However they are worded, all statements below give machine-learned estimates of the named method's results, not calculations or measurements. Some random noise has been added.

The relaxed work of separation that estimated r2SCAN+rVV10 assigns to beryllium(0001) bonded to molybdenum diboride (10-14) with an amount of Si equivalent to 0.56 ML in between (remark: this method has passed no lab check, and failed one on pairs that react) is 1.34 J/m^2.
Estimated r²SCAN work of separation (relaxed, with the impurity staying on whichever surface gives the lower energy) for an interface holding 1.1e15 atoms/cm² of H between cobalt(0001) and tantalum(V) nitride (011) (remark: not checked against measurements): about 1.26 J/m^2.
Within estimated r2SCAN+rVV10, the relaxed separation work for a layer of tin(100) on a substrate of pentamolybdenum trisilicide (101) with Cl at a dose of 1.3e15 cm^-2 sandwiched between them (remark: this method has passed no lab check, and failed one on pairs that react) comes to about 1.3 J/m^2.
The interfacial work of separation (both surfaces relaxed, impurity retained by the one that binds it more strongly) obtained with estimated r2SCAN+rVV10 for ruthenium aluminide (110) deposited over C at an areal density of 11.8 nm^-2 on Re-terminated rhenium diboride (0001) (remark: this method has passed no lab check, and failed one on pairs that react) is 4.1 J/m^2.
We consider an overlayer of nickel monoaluminide (110) on pentamolybdenum trisilicide (101) with 6.7e14 Cl atoms per square centimetre at the buried interface (remark: this method has passed no lab check, and failed one on pairs that react), for which the estimated r2SCAN+rVV10 film-substrate work of separation (including relaxation, with the impurity remaining on the surface where it is more stable) is 0.46 J/m^2.
Estimated r²SCAN predicts the relaxed film-substrate work of separation for the beryllium(0001)/magnesium fluoride (101) boundary decorated with 8.9 C atoms per square nanometre (remark: not checked against measurements) to be about 1.13 J/m^2.
